Surrogate-model predictions

estimated DFT-HSE06 gives an aluminum–tantalum defect pair (Al_Si–Ta_Si) in 4H-SiC in No. 186 a pairing energy (EF at the VBM, > 0 is attractive) of 0.4 eV.
ML-predicted DFT-HSE06 predicts that a zinc–manganese defect pair (Zn_Si–Mnᵢ) in Si has a pairing energy (Zn_Si⁻ + Mnᵢ²⁺ -> (Zn_Si-Mnᵢ)⁺, > 0 is attractive) of 2.03 eV.
ML-estimated DFT-r2SCAN predicts that vacancy-assisted diffusion of substitutional iodine on arsenic sites in ordered zinc blende In₀.₅Ga₀.₅As in No. 115 (q = +1) has a migration barrier of 2.62 eV.
ML-predicted DFT-HSE06 predicts that a vacancy of O next to interstitial Ni in monoclinic HfO2 in P21/c has a pairing energy (V_O⁻ + Niᵢ⁰ -> (V_O-Niᵢ)⁻, > 0 is attractive) of 1.43 eV.
ML-predicted DFT-HSE06 gives a hafnium–sulfur defect pair (Hf_In–S_O) in bixbyite In₂O₃ a pairing energy (Hf_In⁺ + S_O⁶⁺ -> (Hf_In-S_O)⁷⁺, > 0 is attractive) of -1.72 eV.
ML-predicted DFT-r2SCAN gives Co migration by the interstitial mechanism in Ga2O3 in C2/m (β-phase, charge +2) a migration barrier of 0.33 eV.
ML-DFT-HSE06 predicts that a calcium–tellurium defect pair (Ca_Zn–Te_O) in ZnO has a pairing energy (Ca_Zn⁰ + Te_O²⁺ + h⁺ -> (Ca_Zn-Te_O)³⁺, > 0 is attractive) of 0.39 eV.
ML-estimated DFT-HSE06 gives an arsenic–chromium defect pair (As_Si–Crᵢ) in alpha-quartz SiO₂ in No. 154 a pairing energy (As_Si⁻ + Crᵢ⁰ -> (As_Si-Crᵢ)⁻, > 0 is attractive) of 1.22 eV.
estimated DFT-HSE06 predicts that As on Zr's site next to a vacancy of O in monoclinic ZrO2 in P21/c has a pairing energy (Fermi level at the host's own trapped hole's level, > 0 is attractive) of 0.38 eV.
ML-estimated DFT-HSE06 predicts that a lithium–scandium defect pair (Li_Al–Sc_Al) in α-Al₂O₃ in No. 167 (remark: shallow levels aren't counted) has a trap level Et − Ev (2−/−) of 1.62 eV.
estimated DFT-HSE06 gives a germanium–zirconium defect pair (Ge_Sn–Zr_Sn) in cassiterite (SnO₂) (remark: shallow levels aren't counted) a trap level Et − Ev (0/+) of 0.45 eV.
estimated DFT-HSE06 gives vacancy-assisted diffusion of substitutional phosphorus on germanium sites in Ge (q = -2) a migration barrier of 1.26 eV.
ML-predicted DFT-HSE06 gives Si on N's site next to Ta on Si's site in β-Si3N4 in P63/m (remark: shallow levels aren't counted) a trap level Et − Ev (4−/2−) of 5.58 eV.
ML-estimated DFT-HSE06 predicts that B on Sn's site next to interstitial Li in α-SnO in P4/nmm has a pairing energy (B_Sn⁻ + Liᵢ⁺ -> (B_Sn-Liᵢ)⁰, > 0 is attractive) of 0.75 eV.
ML-DFT-HSE06 predicts that tin hopping between interstitial positions in ZnTe (q = 0) has a migration barrier of 0.68 eV.
ML-DFT-HSE06 gives an indium–chromium defect pair (In_Zn–Crᵢ) in ZnSe a pairing energy (In_Zn⁺ + Crᵢ⁰ -> (In_Zn-Crᵢ)⁺, > 0 is attractive) of 0.18 eV.
surrogate DFT-HSE06 predicts that copper hopping between interstitial positions in AlAs (q = 0) has a migration barrier of 0.39 eV.
surrogate DFT-HSE06 gives a chromium–sodium defect pair (Crᵢ–Naᵢ) in GaN (remark: shallow levels aren't counted) a trap depth Ec − Et (2+/3+) of 1.99 eV.
ML-estimated DFT-r2SCAN predicts that bismuth hopping between interstitial positions in CdTe (q = +3) has a migration barrier of 1.2 eV.
estimated DFT-HSE06 predicts that potassium hopping between interstitial positions in zinc blende BN in No. 216 (q = +1) has a migration barrier of 1.71 eV.
estimated DFT-HSE06 predicts that a beryllium–tantalum defect pair (Be_Zr–Ta_Zr) in ordered Hf₀.₅Zr₀.₅O₂ in No. 7 (an ordered alloy) has a pairing energy (Be_Zr⁺ + Ta_Zr⁺ -> (Be_Zr-Ta_Zr)²⁺, > 0 is attractive) of 0.21 eV.
ML-DFT-HSE06 predicts that vacancy-assisted diffusion of substitutional manganese on scandium sites in bixbyite Sc₂O₃ in No. 206 (q = -3) has a migration barrier of 2.4 eV.
surrogate DFT-HSE06 gives a boron–sodium defect pair (B_Si–Na_Si) in zircon (ZrSiO₄) (remark: shallow levels aren't counted) a trap level Et − Ev (4−/3−) of 3.2 eV.
estimated DFT-HSE06 predicts that cadmium hopping between interstitial positions in AlN (q = +2) has a migration barrier of 0.93 eV.